Estimated by a model fitted to DFT

Calculations on Tl(0001)/MgCO3(10−14) with ML-r2SCAN+rVV10 (remark: this method failed a lab check: a work of adhesion's change between two substrates) yield a work of separation of 0.36 J m-2. Calculations on WN(10-10) (P-6m2) with a VP(10-10) (P63/mmc) overlayer with ML-r2SCAN+rVV10 yield a work of separation of 1.24 J m-2. With ML-r2SCAN+rVV10, we obtain for Pd13Te3(100) (Fd-3m) with an YSb(100) (Fm-3m) overlayer a work of separation of 2.58 J m-2. Calculations on BaAg5(10-10) (P6/mmm) with a Ti2AlN(10-10) (P63/mmc) overlayer with ML-r2SCAN+rVV10 yield a work of separation of 1.52 J m-2. With ML-r2SCAN+rVV10, we obtain for I4/mmm Pt2Si(101) on Fd-3m LaNi2(110) a work of separation of 3.37 J m-2. Calculations on WSi2(001) (I4/mmm) with a Tc(0001) (P63/mmc) overlayer with ML-r2SCAN+rVV10 yield a work of separation of 4.5 J m-2. With ML-r2SCAN+rVV10, we obtain for Cd(0001) (P63/mmc) with a Ta5N6(0001) (P63/mcm) overlayer a work of separation of 1.91 J m-2. Calculations on Fm-3m Ir(110) on Pnma PtSi(101) with ML-r2SCAN+rVV10 yield a work of separation of 4.03 J m-2. Calculations on ZnSnAs2(100) (I-42d) with an Al(110) (Fm-3m) overlayer with ML-r2SCAN+rVV10 (remark: this method failed a lab check: work of separation) yield a work of separation of 1.3 J m-2. With ML-r2SCAN+rVV10, we obtain for P4/mmm MnIr(112) on I4/mcm Zr2Ni(101) a work of separation of 4.35 J m-2. Calculations on TiAl(101) (P4/mmm) with a Hf3Te2(001) (I4/mmm) overlayer with ML-r2SCAN+rVV10 yield a work of separation of 1.01 J m-2. Calculations on Im-3m Cr(110) on P63/mmc Zr3Al3C5(0001) with ML-r2SCAN+rVV10 yield a work of separation of 2.65 J m-2. Calculations on Cu3Al(021) (Pmmn) with an YbSi2(11-20) (P6/mmm) overlayer with ML-r2SCAN+rVV10 yield a work of separation of 2 J m-2. With ML-r2SCAN+rVV10, we obtain for Ni3Sn4(001) (C2/m) with a VB2(10-12) (P6/mmm) overlayer a work of separation of 3.27 J m-2. Calculations on P-6m2 NbN(10-10) on Pm-3m YZn(110) with ML-r2SCAN+rVV10 yield a work of separation of 2.93 J m-2. With ML-r2SCAN+rVV10, we obtain for GaSb(100) (F-43m) with a LiF(100) (Fm-3m) overlayer a work of separation of 0.29 J m-2. Calculations on BP(110) (F-43m) with a LaRhO3(001) (Pnma) overlayer with ML-r2SCAN+rVV10 yield a work of separation of 3.1 J m-2. Calculations on CuGaS2(110) (I-42d) with a Pd7Se2(001) (P21/c) overlayer with ML-r2SCAN+rVV10 (remark: this method failed a lab check: work of separation) yield a work of separation of 1.35 J m-2. Calculations on Pnma IrSi(010) on P63/mmc Tm(0001) with ML-r2SCAN+rVV10 yield a work of separation of 4.15 J m-2. Calculations on OsP2(101) (Pnnm) with an ErAs(100) (Fm-3m) overlayer with ML-r2SCAN+rVV10 (remark: this method failed a lab check: work of separation) yield a work of separation of 2.03 J m-2. Calculations on Pm-3m YZn(100) on Pnma TiSi(210) with ML-r2SCAN+rVV10 yield a work of separation of 2.58 J m-2. Calculations on BaS3(001) (P-421m) with a Ca3SnO(110) (Pm-3m) overlayer with ML-r2SCAN+rVV10 yield a work of separation of 1.83 J m-2. With ML-r2SCAN+rVV10, we obtain for Mo(110) on B-ended Mo2B(001) (CuAl2 structure) (remark: this method has passed no lab check, and failed one on pairs that react) a work of separation of 5.39 J m-2. With ML-r2SCAN+rVV10, we obtain for Sr3SnO(110) (Pm-3m) with a Pd4Se(001) (P-421c) overlayer a work of separation of 2.28 J m-2.